About these data: all values are estimated by a machine-learned model of the named method and are neither calculated nor measured. Some random noise has been added.

With surrogate r2SCAN, the relaxed separation work for a film of Sn(100) on tugarinovite-type MoO2(010) with a sheet density of 8.4e14 O atoms per cm² at the interface (remark: not checked against measurements) is about 0.3 J/m2.
Note on Al(001) on polar orthorhombic hafnia-type ZrO2(100) with a sheet density of 1.4e15 N atoms per cm² trapped beneath the film (remark: not checked against measurements): work of separation with surrogate r2SCAN is about 1.8 J/m².
In the surrogate r2SCAN+rVV10 description of an interface holding 7.6 C atoms per square nanometre between Pt(111) and ReO3(110) (rhenium trioxide structure) (remark: this method has passed no lab check, and failed one on pairs that react), the work of separation after relaxation is 0.97 J/m2.
Estimated relaxed interfacial work of separation for Ag(111) on Ca-ended CaTiO3(010) (orthorhombic perovskite structure) with S at a coverage of 1/2 ML where the two meet (remark: not checked against measurements) (surrogate r2SCAN): about 0.68 J/m².
For a system consisting of an overlayer of Rh(001) on δ-MoN-type MoN(10-11) with 10.5 atoms/nm² of Cl at the buried interface (remark: not checked against measurements), the surrogate r2SCAN relaxed adhesion energy (work per area to split the interface, minimized over which surface keeps the impurity) is 1.0 J/m².
For reference, the surrogate r2SCAN+rVV10 work of separation (relaxed, with the impurity staying on whichever surface gives the lower energy) for Ag(001)/HfC(001) (rock salt structure) with B at a dose of 5.6e14 cm^-2 between film and substrate (remark: this method has passed no lab check, and failed one on pairs that react) is 2.15 J/m².
The surrogate r2SCAN+rVV10 number for the relaxed interfacial work of separation of Ag(111) bonded to α-cristobalite-type SiO2(101) with 13.5 atoms/nm² of Ti in between (remark: this method failed a lab check: a work of adhesion's change between two substrates) is 2.12 J/m².
For the relaxed interfacial work of separation of TiN(001) bonded to ζ-Fe2N-type Mo2C(111) with 4.8 atoms/nm² of H in between (remark: not checked against measurements), surrogate r2SCAN yields 1.7 J/m2.
The surrogate r2SCAN+rVV10 data give the work of adhesion (energy per area to part the interface into relaxed surfaces, leaving the impurity where the energy is lower) for the Rh(001)-on-Ti2N(111) (anti-rutile structure) interface carrying O at 1/3 monolayer coverage (remark: this method has passed no lab check, and failed one on pairs that react) as about 2.7 J/m².
Note that the surrogate r2SCAN+rVV10 relaxed work of separation for a layer of Co(0001) on a substrate of Sr-ended orthorhombic perovskite-type SrHfO3(101) with a sheet density of 1.2e15 Ti atoms per cm² sandwiched between them (remark: this method failed a lab check: a work of adhesion's change between two substrates) is 1.4 J/m2.
